Crystal, Space group, System, Theory, E_f [eV]
AgVWO6 (silver vanadium tungsten oxide), Cc, "neutral Va(W) center, μ_W at the W-rich limit", ML-r²SCAN, 12.50
GaZr2Te4 (gallium zirconium telluride), R-3m, "neutral Va(Ga) center, μ_Ga at the Ga-rich limit", ML-r²SCAN, -0.04
C9H10N3O9Sm, P-1, "neutral O vacancy, O-rich", ML-r²SCAN, 3.14
Na2CoP2O7, P-42_1m, "neutral Va(O) center, μ_O at the O-rich limit", ML-r²SCAN+U, 4.48
Sr2NiScPO3, P4/nmm, "neutral Va(O) center, μ_O at the O-rich limit", ML-PBEsol, 5.85
intermetallic RbAu2Al3, P6/mmm, "neutral Va(Rb) center, μ_Rb at the Rb-rich limit", ML-r²SCAN, 1.34
Li3Hf3Pa2Si5Ir5, Imma, "neutral Hf vacancy, Hf-rich", ML-r²SCAN, 3.69
MgMo2O7 (magnesium molybdenum oxide), P-1, "neutral Va(O) center, μ_O at the O-rich limit", ML-r²SCAN, 3.72
Ti2Bi3RuO12 (titanium bismuth ruthenium oxide), R3m, "neutral Va(Ru) center, μ_Ru at the Ru-rich limit", ML-r²SCAN, 6.32
Ni3IrSi4 (nickel iridium silicide), P2_1/m, "neutral Va(Ni) center, μ_Ni at the Ni-rich limit", ML-r²SCAN, 1.83
Na5CuO2Se, P4/mmm, "neutral Va(O) center, μ_O at the O-rich limit", ML-r²SCAN, 4.68
PbTeO3, P2_1/m, "neutral Va(O) center, μ_O at the O-rich limit", ML-r²SCAN+rVV10, 2.66
Zr2O(PO4)2, Cmce, "neutral O vacancy, O-rich", ML-r²SCAN, 4.73
SrTiSi3O9, P-6c2, "neutral Va(Sr) center, μ_Sr at the Sr-rich limit", ML-r²SCAN, 11.61
Gd4Ti3O12 (gadolinium titanium oxide), P-1, "neutral Va(Gd) center, μ_Gd at the Gd-rich limit", ML-r²SCAN, 13.14
LaCu2P (lanthanum copper phosphide), I4_1/amd, "neutral Va(P) center, μ_P at the P-rich limit", ML-r²SCAN, 3.30
Y2TmScAl2O9, P1, "neutral Va(Al) center, μ_Al at the Al-rich limit", ML-r²SCAN, 12.25
ZnCo2P2 (zinc cobalt phosphide), I4_1/amd, "neutral Va(Zn) center, μ_Zn at the Zn-rich limit", ML-r²SCAN, 0.68
Bi2TeSe2, I4_1md, "neutral Va(Bi) center, μ_Bi at the Bi-rich limit", ML-r²SCAN, 2.25
LaAgPdPt3Au3, P2/m, "neutral Va(Pt) center, μ_Pt at the Pt-rich limit", ML-r²SCAN, 0.84
CaGd4O7 (calcium gadolinium oxide), P-1, "neutral Va(Ca) center, μ_Ca at the Ca-rich limit", ML-r²SCAN, 9.06
Ba2SiGeO6, R-3m, "neutral O vacancy, O-rich", ML-r²SCAN, 4.61
Ti9Ni7Ge8, Pm, "neutral Ge vacancy, Ge-rich", ML-r²SCAN, 3.08
HfCoGe (hafnium cobalt germanide), P4/nmm, "neutral Va(Hf) center, μ_Hf at the Hf-rich limit", ML-r²SCAN, 3.53
Cr2Si6MoO21, Cc, "neutral Va(O) center, μ_O at the O-rich limit", ML-r²SCAN+U, 1.67
Hf4ZrN5, I4/m, "neutral N vacancy, N-rich", ML-r²SCAN, 3.36
Ga2Al4O9, P-3c1, "neutral Al vacancy, Al-rich", ML-r²SCAN, 12.94
PuNpSiAuO8, Cc, "neutral Va(O) center, μ_O at the O-rich limit", ML-HSE06, 2.39
SrPbSiO5, C2/c, "neutral Va(O) center, μ_O at the O-rich limit", ML-r²SCAN, 2.05
Ca2CoRu3Si4 (calcium cobalt ruthenium silicide), P-4m2, "neutral Va(Si) center, μ_Si at the Si-rich limit", ML-r²SCAN, 3.63
Sr4Ca2I3O14, P-3m1, "neutral Va(O) center, μ_O at the O-rich limit", ML-r²SCAN, 1.22
Ba3SnS (barium tin sulfide), Pm-3m, "neutral Va(Sn) center, μ_Sn at the Sn-rich limit", ML-r²SCAN+rVV10, 2.88